Estimated by a model fitted to DFT

monoclinic HfO2 in P21/c, one Ca atom in place of a host Hf atom paired with Se on the O sublattice at nearest-neighbour distance; estimated HSE06 (remark: shallow levels aren't counted); thermodynamic charge transition level (0/-2) from the valence band 2.5 eV
zinc-blende ZnSe, substitutional As on the Zn sublattice paired with Sb on the Zn site; ML-estimated HSE06 (remark: shallow levels aren't counted); transition level above valence band (0/-1) 2.23 eV
wurtzite AlN in P63mc, single Mn atom replacing Al and Fe occupying one Al site on neighbouring sites; ML-estimated HSE06 (remark: shallow levels aren't counted); transition level above valence band (+2/+1) 0.48 eV
rutile GeO2, As on Ge's site next to interstitial Cu; surrogate HSE06 (remark: shallow levels aren't counted); transition level above valence band (+3/+2) 1.36 eV
4H-SiC in P63mc, C atom occupying a Si site next to F replacing a Si atom; surrogate HSE06 (remark: shallow levels aren't counted); ε(-1/-2) above the valence band maximum 2.94 eV
Hf0.5Zr0.5O2 in hafnia's polar orthorhombic form, with Hf and Zr in alternate (001) planes, nearest-neighbor pair of a C_i interstitial and Ti at a Zr site; surrogate HSE06 (remark: shallow levels aren't counted); energy of the +4/+2 transition above the valence band top 3.03 eV
β-Ga2O3 in C2/m, first-neighbour pair formed by a single Fe atom replacing Ga and B occupying one Ga site; ML-predicted HSE06 (remark: shallow levels aren't counted); thermodynamic charge transition level (+2/+1) from the valence band 0.33 eV
c-BN, complex of substitutional Ga on the N sublattice and S in place of one N atom; estimated HSE06 (remark: shallow levels aren't counted); thermodynamic 0/-1 level above the valence band 3.72 eV
α-Al2O3 in R-3c, nearest-neighbour configuration of Na occupying one Al site and the O vacancy; ML-HSE06 (remark: shallow levels aren't counted); location of ε(+2/+1) above the valence band edge 0.37 eV
bixbyite In2O3, F on O's site next to P on In's site; estimated HSE06 (remark: shallow levels aren't counted); transition level above valence band (+3/+1) 2.2 eV
monoclinic ZrO2 in P21/c, first-neighbour pair formed by the Ti-on-Zr substitution and the Re_Zr substitutional defect; ML-predicted HSE06 (remark: shallow levels aren't counted); 0/-1 ionization level above the VBM 3.84 eV
wurtzite GaN in P63mc, Ag_Ga-C_N pair; ML-HSE06 (remark: shallow levels aren't counted); transition level above valence band (+4/+3) 0.61 eV
zinc-blende SiGe in F-43m, nearest-neighbor pair of a Sn_Ge substitution and Mn on the Si site, an ordered alloy; ML-HSE06 (remark: shallow levels aren't counted); +1/0 ionization level above the VBM 0.17 eV
alpha-quartz SiO2 in P3221, Li atom at an interstitial site beside C replacing an O atom; ML-HSE06 (remark: shallow levels aren't counted); position of the +2/+1 level above the VBM 1.26 eV
bulk 2H-MoS2, nearest-neighbour pair of Ag occupying one Mo site and substitutional N on the S site; ML-predicted HSE06 (remark: shallow levels aren't counted); energy of the +1/0 transition above the valence band top 0 eV
sinoite (Si2N2O), Zr substituting for Si with a vacancy on the Si sublattice as its nearest neighbour; surrogate HSE06 (remark: shallow levels aren't counted); -2/-3 ionization level above the VBM 4.09 eV
bixbyite Sc2O3, Nb at a site normally held by Sc and one P atom in place of a host O atom on neighbouring sites; estimated HSE06 (remark: shallow levels aren't counted); E(+3/+1) − E_VBM 1.99 eV
rhombohedral LaAlO3, In on Al's site next to Mo on La's site; ML-HSE06 (remark: shallow levels aren't counted); location of ε(-2/-3) above the valence band edge 5.26 eV
rock-salt MgO, single F atom replacing O and Y on the Mg sublattice on neighbouring sites; ML-HSE06 (remark: shallow levels aren't counted); +1/0 level relative to the VBM 5.95 eV
2H-WSe2, Mg on W's site next to interstitial F; ML-HSE06 (remark: shallow levels aren't counted); transition level above valence band (0/-1) 0.13 eV
crystalline InGaZnO4, with Ga and Zn ordered in rows, Fe on Ga's site next to a vacancy of In; estimated HSE06 (remark: shallow levels aren't counted); energy of the 0/-2 transition above the valence band top 1.38 eV
zinc-blende AlAs, interstitial C next to interstitial Cu; ML-predicted HSE06 (remark: shallow levels aren't counted); position of the 0/-1 level above the VBM 1.14 eV
beta-Si3N4 in P63/m, titanium substituting for silicon paired with a Zr_Si substitution; estimated HSE06 (remark: shallow levels aren't counted); location of ε(-1/-2) above the valence band edge 4.7 eV
cuprite dicopper oxide, interstitial vanadium atom neighboring boron replacing copper; ML-estimated DFT-HSE06 (remark: shallow levels aren't counted); transition level above valence band (+2/+1) 0.83 eV